Output of a DFT surrogate (not calculations)

[ML-r²SCAN+U] Zn2CrV3O8 (R-3), at a temperature of 300 K: isotopically pure lattice thermal conductivity = 26.9 W/(m K)
[ML-r²SCAN+rVV10] YIn3Te2O4 (Cmcm), at a temperature of 300 K: isotopically pure lattice thermal conductivity = 3.3 W/(m K)
[ML-DFT (r2SCAN)] K5Sc3F14 (P4/mnc), at a temperature of 300 K: isotopically pure lattice thermal conductivity = 0.91 W/(m K)
[ML-DFT (r2SCAN)] PbHg7Zn8S16 (P1), temperature: 300: mean lattice thermal conductivity with one isotope of each element at 300 K by the Boltzmann equation in r2SCAN = 0.70 W/(m K)
[ML-DFT (r2SCAN)] LaTiSbO6 (P2/m): mean lattice thermal conductivity with one isotope of each element at 300 K by the Boltzmann equation in r2SCAN = 4.3 W/(m K)
[ML-r²SCAN+rVV10] SrInAsSe (R3m), temperature: 300: mean lattice thermal conductivity with one isotope of each element at 300 K by the Boltzmann equation in r2SCAN = 4.3 W/(m K)
[ML-r²SCAN+rVV10] LiNaSI (R3m): mean lattice thermal conductivity with one isotope of each element at 300 K by the Boltzmann equation in r2SCAN = 1.19 W/(m K)
[ML-DFT (r2SCAN)] NaCaAlF6 (P321), at 300 K: isotopically pure lattice thermal conductivity = 2.46 W/(m K)
[ML-DFT (r2SCAN)] CdZnS2 (Pna21), at 300 K: isotopically pure lattice thermal conductivity = 9.3 W/(m K)
[ML-DFT (r2SCAN)] KClO3 (Pmn21), temperature: 300: mean lattice thermal conductivity with one isotope of each element at 300 K by the Boltzmann equation in r2SCAN = 0.95 W/(m K)
[ML-DFT (r2SCAN)] Ti3Ru2O10 (Pc), at a temperature of 300 K: isotopically pure lattice thermal conductivity = 5.2 W/(m K)
[ML-r²SCAN+rVV10] MnAlAsS (R3m), temperature: 300: mean lattice thermal conductivity with one isotope of each element at 300 K by the Boltzmann equation in r2SCAN = 20.0 W/(m K)
[ML-DFT (r2SCAN)] La2Hf3ScGa6N13 (P21/c), at 300 K: isotopically pure lattice thermal conductivity = 4.1 W/(m K)
[ML-r²SCAN+U] RhInTlF6 (P312), at a temperature of 300 K: isotopically pure lattice thermal conductivity = 0.86 W/(m K)
[ML-r²SCAN+rVV10] Cu2SbNbS4 (I-4): mean lattice thermal conductivity with one isotope of each element at 300 K by the Boltzmann equation in r2SCAN = 1.72 W/(m K)
[ML-DFT (r2SCAN)] SrCa12Zn3O16 (P-43m), at a temperature of 300 K: isotopically pure lattice thermal conductivity = 7.3 W/(m K)